{"compound": "Zr5Pb3/F-terminated diamond(111) stack", "method": "ML-r²SCAN with HSE06 band edges", "remark": "this method failed a lab check", "electron barrier height [eV]": 0.43}
{"compound": "Ba2InZn3", "space_group": "Cm", "method": "ML-r2SCAN", "ħω_p [eV]": 2.93}
{"compound": "P2_1/m ZrSe3(001)/F-43m AlP(110) junction", "method": "ML-r²SCAN+rVV10", "remark": "this method failed a lab check", "work of separation [J m⁻²]": 0.30}
{"compound": "Cu10MgO26P6", "space_group": "P-1", "system": "(001) slab", "method": "ML-r2SCAN", "ionization potential [eV]": 6.60}
{"compound": "FLiBe", "space_group": "I-4", "system": "(130) slab", "method": "ML-r²SCAN+rVV10", "γ_surf [J m⁻²]": 0.60}
{"compound": "LaPS2Se2", "space_group": "P-1", "system": "at 300 K", "method": "ML-r²SCAN+rVV10", "kL (no isotope scattering) [W/mK]": 1.37}
{"compound": "C3Nb3Ti", "space_group": "P2_1/m", "method": "ML-r2SCAN", "heat of formation [eV atom⁻¹]": -0.75}
{"compound": "ordered Mg0.75Zn0.25S", "space_group": "P-6m2", "system": "H at an interstitial site (H_i)", "method": "ML-DD-RSH-CAM", "remark": "further charges may be stable", "trap level Et − Ev (+/0) [eV]": 2.78}
{"compound": "Sr2Cu(AsO4)2", "space_group": "C2/m", "method": "ML-r²SCAN+U", "modulus of elasticity in shear [GPa]": 24.5}
{"compound": "gold in copper at 800 K", "method": "ML-r2SCAN", "GB segregation free energy [eV]": -0.32}
{"compound": "GaO6Y3", "space_group": "Cmc2_1", "system": "C atom occupying an O lattice site (CO)", "method": "ML-HSE06", "remark": "further charges may be stable", "trap level Et − Ev (0/-) [eV]": 3.06}
{"compound": "melt-quenched amorphous 72.2SiO2–24.7BaO–3.1La2O3 (mol%)", "method": "ML-r2SCAN", "remark": "a learned potential made the glass", "εs": 8.0}
{"compound": "ordered MgTe0.75Se0.25", "space_group": "P-43m", "system": "(100) slab", "method": "ML-r²SCAN+rVV10", "γ_surf [J m⁻²]": 0.69}
{"compound": "junction between SrZr0.5Ti0.5O3 and CaHfO3, (001) orientation, at the in-plane lattice constant of GdScO3", "method": "an ML model of a dielectric-dependent hybrid with spin–orbit coupling", "remark": "this method failed a lab check", "VBO (SrZr0.5Ti0.5O3 relative to CaHfO3) [eV]": 0.22}
{"compound": "Pca21 HfO2(210) on Pnma Sr3SiO(010)", "method": "ML-r²SCAN+rVV10", "remark": "this method failed a lab check", "work of separation [J m⁻²]": 1.83}
{"compound": "O6ReSnZn2", "space_group": "P2_1/c", "system": "(001) slab, from the bulk band edges", "method": "ML-HSE06", "ionization potential [eV]": 5.42}